Estimates for ideal, clean interfaces

lithium(100)/lead fluorobromide (001) stack by ML-predicted r²SCAN+rVV10 (remark: this method failed a lab check: work of separation) -> work of separation 0.47 J/m²
Pm-3m YbIn(111) on P63/mmc Mg(0001) by ML-predicted r²SCAN+rVV10 -> work of separation 1.61 J/m²
PdHg(110)/lithium phosphide (0001) stack by ML-predicted r²SCAN+rVV10 (remark: this method failed a lab check: work of separation) -> work of separation 0.92 J/m²
cobalt disilicide (111)/indium fluoride (0001) stack by ML-predicted r²SCAN+rVV10 (remark: this method failed a lab check: work of separation) -> work of separation 0.76 J/m²
CuPd(110)–C40-structured niobium disilicide (0001) interface by ML-predicted r²SCAN+rVV10 (remark: this method has passed no lab check, and failed one on pairs that react) -> work of separation 3.98 J/m²
mercury polonide (100)/barium hydride (011) stack by ML-predicted r²SCAN+rVV10 (remark: this method failed a lab check: work of separation) -> work of separation 0.73 J/m²
nickel monoaluminide (111)/palladium silicide (0001) stack by ML-predicted r²SCAN+rVV10 -> work of separation 3.39 J/m²
Im-3m Li(100) on R-3 ZnTiO3(10-14) by ML-predicted r²SCAN+rVV10 (remark: this method failed a lab check: work of separation) -> work of separation 1.7 J/m²
P41212 TeO2(101) on R-3c Cr2O3(0001) by ML-predicted r²SCAN+rVV10 -> work of separation 1.16 J/m²
Zr5Al3C(10-10)/Zr5Si3(10-10) stack by ML-predicted r²SCAN+rVV10 -> work of separation 4.15 J/m²
zinc telluride (111)B/selenium(10-10) stack by ML-predicted r²SCAN+rVV10 -> work of separation 0.27 J/m²
hafnium dihydride (112)/lutetium titanate (100) stack by ML-predicted r²SCAN+rVV10 (remark: this method failed a lab check: work of separation) -> work of separation 1.61 J/m²
yttrium tantalate (010)/strontium nitride iodide (0001) stack by ML-predicted r²SCAN+rVV10 -> work of separation 0.25 J/m²
P63/mcm Hf5Si3(0001) on P6/mmm AlB2(0001) by ML-predicted r²SCAN+rVV10 -> work of separation 3.71 J/m²
P63/mmc Ti2GaN(0001) on Im-3m Cr(100) by ML-predicted r²SCAN+rVV10 -> work of separation 3.62 J/m²
P42/nmc Nb4O5(201) on P63/mmc La(0001) by ML-predicted r²SCAN+rVV10 -> work of separation 2.18 J/m²